Estimates, from a fitted model

# ML-estimated energy gap [eV]; ML-estimated rigidity modulus [gigapascals]; ML-estimated thermal conductivity k [W/(m K)]; ML-estimated formation energy [eV per atom]; ML-estimated Debye temperature [K]
InVMo₂O₈: 1.7, 29.0, 2.9, -2.08, 328
CeGa₂Ge₂S₇ (#14): 2.2, 21.0, 1.0, -1.01, 268
K₃LaAl₂As₄: 1.4, 16.9, 1.1, -0.85, 229
Sr₂ZnAs₂: 1.3, 29.1, 1.5, -1.05, 272
Ba₀.₃Sr₀.₇IrO₃: 0.15, 56, 1.9, -1.89, 341
La₂Sn₂S₇: 1.5, 31.3, 1.0, -1.45, 287
Na₃B₆BrO₁₀: 6.1, 34.7, 2.5, -2.57, 514
Pb₀.₈₉Sn₀.₁₁Te: 0.20, 23.7, 1.6, -0.36, 174